At the ML-r2SCAN level, V_O⁰ in strontium carbonate (#140) (oxygen chemical potential at its upper limit) shows a formation energy of 4.7 eV.
At the ML-r2SCAN level, amorphous HfO₂ covered by Mo₃Ca, with 7 O/nm² at the interface (remark: a learned potential made the glass) shows an unrelaxed W_sep of 3.0 J/m2.
At the ML-r²SCAN+rVV10 with HSE06 band edges level, Si_Ga in Ag2 Al1 Ga1 Se4 (#82) (under the most favorable growth conditions for the defect) (remark: further charges may be stable) shows a formation energy (E_F = E_g/2) of 0.5 eV.
According to ML-r²SCAN with HSE06's shift, amorphous Al69Se31 oxide (remark: a learned potential made the glass; this method failed a lab check) has a predicted optical band gap E_g from the Tauc plot of 4.7 eV.
At the ML-r²SCAN with HSE06's shift level, amorphous Ge43Pb33Zr24 oxide (remark: a learned potential made the glass; this method failed a lab check) shows a predicted optical band gap E_g from the Tauc plot of 4.1 eV.
At the ML-r2SCAN level, K1 Rb1 S3 Sn1 (#12) shows a high-frequency dielectric constant ε_∞ (r2SCAN) of 3.6.
According to ML-r2SCAN, the Bi1 Ru1 Se1(100) surface (#14) (from the bulk band edges) has an ionisation energy of 4.8 eV.
According to ML-r2SCAN, Y1 Zn17 Zr1 (#160) has a modulus of rigidity of 65 GPa.
According to ML-r2SCAN, Hf3 O16 Sn3 Ti2 (#215) has a high-frequency dielectric constant ε_∞ (r2SCAN) of 4.9.
At the ML-HSE06 level, Ni11Ge2Se4 (P4mm) shows a predicted electronic band gap of 0.0 eV.
According to ML-r²SCAN with HSE06 band edges, the interface between W₂B and H-terminated diamond (110) (remark: this method failed a lab check) has a Schottky barrier to the conduction band of 4.9 eV.
At the ML-r²SCAN+rVV10 level, As1 Fe1 In2 Te2 (#119) shows an average linear thermal expansion coefficient at 300 K of 6 ×10⁻⁶ K⁻¹.
At the ML model of a calculation of effective masses (r²SCAN on HSE06's structure, without spin-orbit coupling) level, Ba1 O6 Sn1 Tl1 V1 (#216) shows an avg. m_h* of 1.3 mₑ.
At the ML-r²SCAN+rVV10 level, Al₂₅.₆W₆Zr₃.₉O₆₄.₄ glass (remark: a learned potential made the glass) shows a formation energy relative to the pure elements of -3.0 eV per atom.
According to ML-r²SCAN with HSE06 band edges, interstitial Ta in Ti4TaNbO13 (P2/m) (remark: further charges may be stable) has a (0/+) level relative to the valence band maximum of 3.2 eV.
At the ML-r2SCAN level, Si₁₇.₈Sr₁₁.₆La₉.₃O₆₁.₂ glass (remark: a learned potential made the glass) shows a predicted E_gap (incl. tail states) of 4.4 eV.
According to ML-r²SCAN+rVV10, Ga (010)/NiGe (210) (remark: this method failed a lab check) has an interfacial work of separation of 2.0 J/m2.
According to ML-r2SCAN, the (100) surface of K4La3Ge4Pt8 (P4mm) has an oxygen adsorption energy calculated with the r²SCAN functional of -1.5 eV.
According to ML-r2SCAN, dilute-limit Si incorporation in bcc hafnium has a solution energy referenced to the solute's elemental chemical potential of -0.6 eV.
At the ML-r2SCAN level, Si–Ti–O–N glass (33.4 at.% Si, 2.9 at.% Ti, 45.9 at.% O and 17.8 at.% N) (remark: a learned potential made the glass) shows an energy of formation (E_form) of -2.3 eV per atom.
According to ML-r²SCAN+rVV10 with HSE06 band edges, PtCoO₂ (011̄2) (R3̄m)/NbFeSb (110) (F4̄3m) (remark: this method failed a lab check) has a Schottky barrier to the conduction band of 0.6 eV.
At the ML-r²SCAN+rVV10 level, the C₄H₈N₂O₃(001) surface (#4) (from the bulk band edges) shows an ionisation energy of 6.2 eV.
According to ML-r²SCAN and r²SCAN+rVV10, Ag2Ga2O3Se (C2) has an optical permittivity ε_opt of 5.6.
At the ML-r2SCAN level, Y3Rh2Sn7 (Cmmm) shows a compression modulus of 84 GPa.